Estimated by a model fitted to DFT

[ML-estimated r2SCAN+rVV10] SrSn(111)/CaZn2As2(10-11) (remark: this method failed a lab check: work of separation): work of separation = 0.68 J/m²
[ML-estimated r2SCAN+rVV10] Nb3Pt(100)/MnAl(001): work of separation = 4.37 J/m²
[ML-estimated r2SCAN+rVV10] hexagonal NbN(10-10)/NiAs(10-10): work of separation = 1.25 J/m²
[ML-estimated r2SCAN+rVV10] Cu3Ge(001)/CsAgO(100) (remark: this method failed a lab check: work of separation): work of separation = 0.53 J/m²
[ML-estimated r2SCAN+rVV10] Ce(001) on HfSiO4(101) (zircon structure) (remark: this method failed a lab check: a work of adhesion's change between two substrates): work of separation = 1.92 J/m²
[ML-estimated r2SCAN+rVV10] P-3m1 Ta2C(10-10) on Pnma CoB(110): work of separation = 5.65 J/m²
[ML-estimated r2SCAN+rVV10] Fd-3m LuIr2(111) on P-3m1 HfTe2(0001): work of separation = 1.41 J/m²
[ML-estimated r2SCAN+rVV10] LaTaO4(100)/SrSnO3(001): work of separation = 1.51 J/m²
[ML-estimated r2SCAN+rVV10] CoAl(110)–SrO-terminated SrTiO3(001) interface (remark: this method failed a lab check: a work of adhesion's change between two substrates): work of separation = 0.84 J/m²
[ML-estimated r2SCAN+rVV10] VRh3(100)/Pd3B(001): work of separation = 4.11 J/m²
[ML-estimated r2SCAN+rVV10] CuPd(110)–ZrSi(210) interface (remark: this method has passed no lab check, and failed one on pairs that react): work of separation = 3.44 J/m²
[ML-estimated r2SCAN+rVV10] R-3m PtCoO2(0001) on Pca21 HfO2(110) (remark: this method failed a lab check: work of separation): work of separation = 3.37 J/m²
[ML-estimated r2SCAN+rVV10] Zr2InN(0001)/Ta3B2(110): work of separation = 4.93 J/m²
[ML-estimated r2SCAN+rVV10] I4/mcm V5Si3(110) on Im-3m Fe(110): work of separation = 5.29 J/m²
[ML-estimated r2SCAN+rVV10] SrPd5(10-10)/Pd2Ge(10-10): work of separation = 3.32 J/m²
[ML-estimated r2SCAN+rVV10] tetragonal YSi2(001)/Si(111) (remark: this method failed a lab check: work of separation): work of separation = 1.97 J/m²